Approximate values from a learned model for materials that may not exist (not first-principles results)

With ML-r²SCAN, we obtain for CsPd4F12 in Im-3 a hydrostatic bulk modulus of 42 GPa.
Calculations on LaGa2Ag2C2 in P4/mbm with ML-r²SCAN yield a hydrostatic bulk modulus of 100 GPa.
With ML-r²SCAN, we obtain for SrGaCuIn in R3m a hydrostatic bulk modulus of 49 GPa.
With ML-r²SCAN, we obtain for Sr4IrCo3 in Pmm2 a hydrostatic bulk modulus of 34 GPa.
Calculations on Ba2Pd4CuSi3 in P-4m2 with ML-r²SCAN yield a hydrostatic bulk modulus of 90 GPa.
Calculations on Cu4FeF8 in C2 with ML-r²SCAN+U yield a hydrostatic bulk modulus of 41 GPa.
With ML-r²SCAN, we obtain for SiMn3Cu in R3m a hydrostatic bulk modulus of 97 GPa.
With ML-r²SCAN, we obtain for Y3MnPt2Zn2Sn in Amm2 a hydrostatic bulk modulus of 97 GPa.
Calculations on Cs2NaGaF6 in P-3m1 with ML-r²SCAN yield a hydrostatic bulk modulus of 29 GPa.
Calculations on Sc2ZrZn8 in Immm with ML-r²SCAN yield a hydrostatic bulk modulus of 93 GPa.
Calculations on Au2MoO4(CO2) in P-1 with ML-r²SCAN+rVV10 yield a hydrostatic bulk modulus of 28 GPa.
Calculations on PdMo6Se8 in R-3 with ML-r²SCAN yield a hydrostatic bulk modulus of 53 GPa.